ML-r2SCAN+U gives Mn3O4F2 (C2/m) an electron effective mass of 1.31 m_e. ML-r2SCAN+rVV10 predicts that the (001) surface of orthorhombic BBe₂GeS₄ (#62) has an ionization potential of 5.56 eV. ML-r²SCAN gives the (001) surface of Ti12Ga4Fe3Co3Pd2 (P4/mmm) a surface energy of 1.87 J/m2. ML-r2SCAN+rVV10 gives Ga2Te5 (P4/mcc) an estimated band gap of 0.72 eV. ML-r2SCAN+rVV10 with HSE06 band edges predicts that titanium dioxide (100) (P4₂/mnm) on Ga₂AsP(112) (P4̄m2) [zincblende (110)] has a valence offset (film less substrate) of -2.77 eV. ML-r²SCAN predicts that the (110) surface of orthorhombic AlLaMgPt (#36) has a work function of 2.74 eV. ML-r2SCAN with HSE06 band edges gives ZrRuSi on germanium(001) (remark: this method failed a lab check) an electron barrier of 0.46 eV. ML-HSE06 with spin–orbit coupling gives InGaP (In content 12.5%)/Al₀.₃₁₂₅Ga₀.₆₈₇₅As₀.₈₇₅P₀.₁₂₅, pseudomorphic on ZnTe(001) (remark: this method failed a lab check) a hole barrier from the first layer into the second of -0.05 eV.